Machine-learned estimates follow: all values approximate what the named method would give, and none is a calculation or measurement. Some random noise has been added.

At the ML-r2SCAN level, the relaxed separation energy per unit area for Na(110) on LaAlO3(10-10) (rhombohedral perovskite structure) with 10.7 atoms/nm² of F trapped beneath the film (remark: not checked against measurements) is about 1.2 J m-2.
At the ML-r2SCAN level, the film-substrate work of separation (including relaxation, with the impurity remaining on the surface where it is more stable) for the Sn(100)/MoB2(10-14) (rhombohedral MoB2 structure) junction incorporating 8.6e14 H atoms per square centimetre (remark: not checked against measurements) is about 0.5 J m-2.
For Au(111) on KCl(001) (rock salt structure) with 1.1e15 atoms/cm² of O trapped beneath the film (remark: this method failed a lab check: a work of adhesion's change between two substrates), the work of separation (relaxed separated slabs minus the joined interface, per unit area, with the impurity on its preferred side) expected from ML-r²SCAN+rVV10 is 0.3 J m-2.
With exchange and correlation described by ML-r²SCAN+rVV10, the relaxed separation energy per unit area for the Cu3Au(111)/VB(101) (CrB structure) junction incorporating an amount of Cr equivalent to 0.17 ML (remark: this method has passed no lab check, and failed one on pairs that react) is 3.7 J m-2.
The value we adopt for the ML-r²SCAN+rVV10 relaxed work of separation of the Cu(111)/Ti2N(111) (anti-rutile structure) interface with 6.2 atoms of H per square nanometre (remark: this method has passed no lab check, and failed one on pairs that react) is 1.82 J m-2.
Property: relaxed work of separation (cost per unit area of detaching the film, with the impurity on the more favourable face); system: Rh(001) on LiNbO3(11-20) (lithium niobate structure) with Mg at 8.6 atoms per nm² between them (remark: this method failed a lab check: a work of adhesion's change between two substrates); ML-r²SCAN+rVV10 value: about 1.95 J m-2.
For the relaxed separation energy per unit area of a film of CuAu(101) on V2C(110) (ζ-Fe2N structure) with S at a dose of 1.2e15 cm^-2 at the interface (remark: this method has passed no lab check, and failed one on pairs that react), ML-r²SCAN+rVV10 yields 1.2 J m-2.
[ML-r²SCAN+rVV10] The film-substrate work of separation (including relaxation, with the impurity remaining on the surface where it is more stable) for the Pd(111)/NbN(001) (rock salt structure) stack with H at a dose of 4.1e14 cm^-2 between the layers (remark: this method has passed no lab check, and failed one on pairs that react) is 2.4 J m-2.
